Machine-learning estimates, not calculations

Q: What does estimated r2SCAN+rVV10 give for a cubic NdCd(100)/cubic ThN(100) stack?
A: The work of separation is 2.68 J/m².

Task: estimate the estimated r2SCAN+rVV10 result for Fd-3m LaMg2(110) on I-42d ZnSnSb2(110) (remark: this method failed a lab check: work of separation).
Answer: work of separation 1.94 J/m²

Task: estimate the estimated r2SCAN+rVV10 result for a rhombohedral CaCO₃(101̄1)/hexagonal GaN(112̄0) stack.
Answer: work of separation 0.95 J/m²

Task: estimate the estimated r2SCAN+rVV10 result for a tetragonal MnPd(001)/cubic LaH₂(111) stack.
Answer: work of separation 2.16 J/m²

Q: What does estimated r2SCAN+rVV10 give for an orthorhombic ZrPtGe(100)/tetragonal Zr₃Ge(100) stack?
A: The work of separation is 3.49 J/m².

Q: What does estimated r2SCAN+rVV10 give for a hexagonal Ta₄AlC₃(0001)/monoclinic MoTe₂(001) stack?
A: The work of separation is 1.74 J/m².

Task: estimate the estimated r2SCAN+rVV10 result for a hexagonal WC(101̄0)/hexagonal Co(101̄1) stack.
Answer: work of separation 4.98 J/m²

Task: estimate the estimated r2SCAN+rVV10 result for a hexagonal LaCu₂(101̄1)/orthorhombic LaScO₃(001) stack (remark: this method failed a lab check: work of separation).
Answer: work of separation 1.41 J/m²

Q: What does estimated r2SCAN+rVV10 give for an orthorhombic Pd₃Te₂(010)/orthorhombic LaInO₃(100) stack (remark: this method failed a lab check: work of separation)?
A: The work of separation is 1.05 J/m².

Task: estimate the estimated r2SCAN+rVV10 result for a hexagonal YSi₂(101̄0)/orthorhombic LaAsTe(001) stack (remark: this method failed a lab check: work of separation).
Answer: work of separation 0.97 J/m²

Q: What does estimated r2SCAN+rVV10 give for a cubic ErMg(110)/cubic BaSnO₃(100) stack (remark: this method failed a lab check: work of separation)?
A: The work of separation is 3.41 J/m².

Task: estimate the estimated r2SCAN+rVV10 result for a hexagonal Sc₅Ge₃(0001)/trigonal La₂O₂Se(0001) stack (remark: this method failed a lab check: work of separation).
Answer: work of separation 1.47 J/m²

Task: estimate the estimated r2SCAN+rVV10 result for a cubic KMgF₃(110)/monoclinic Ga₂Se₃(010) stack.
Answer: work of separation 0.65 J/m²

Q: What does estimated r2SCAN+rVV10 give for a hexagonal YGa₂(101̄1)/orthorhombic ScGe(010) stack?
A: The work of separation is 1.86 J/m².

Task: estimate the estimated r2SCAN+rVV10 result for P63/mmc PtSb(10-11) on P4/mbm Mo3B2(110).
Answer: work of separation 3.63 J/m²

Q: What does estimated r2SCAN+rVV10 give for a tetragonal Ta₃B₂(100)/rhombohedral Y₂C(0001) stack?
A: The work of separation is 2.96 J/m².

Q: What does estimated r2SCAN+rVV10 give for a tetragonal SrMoO₄(101)/orthorhombic TcP₃(100) stack?
A: The work of separation is 0.46 J/m².

Q: What does estimated r2SCAN+rVV10 give for Pm-3m Ti3AlN(110) on I-43m Li3NbO4(110) (remark: this method failed a lab check: work of separation)?
A: The work of separation is 2.1 J/m².

Q: What does estimated r2SCAN+rVV10 give for an orthorhombic ZrGe₂(021)/hexagonal Ti₅Si₃(101̄1) stack?
A: The work of separation is 3.03 J/m².

Q: What does estimated r2SCAN+rVV10 give for a rhombohedral Ti₅Al₂C₃(0001)/cubic TbMg(100) stack?
A: The work of separation is 2.96 J/m².

Task: estimate the estimated r2SCAN+rVV10 result for a cubic SrMg(100)/hexagonal Ta₃AlC₂(0001) stack.
Answer: work of separation 2.47 J/m²

Task: estimate the estimated r2SCAN+rVV10 result for a tetragonal ZrO₂(001)/rhombohedral NaHoS₂(101̄4) stack.
Answer: work of separation 0.69 J/m²

Q: What does estimated r2SCAN+rVV10 give for R-3c Ga2O3(0001) on P-3c1 Mg4Ta2O9(0001)?
A: The work of separation is 2.26 J/m².

Q: What does estimated r2SCAN+rVV10 give for P-3m1 PtTe2(0001) on Immm K2PtS2(011) (remark: this method failed a lab check: work of separation)?
A: The work of separation is 0.36 J/m².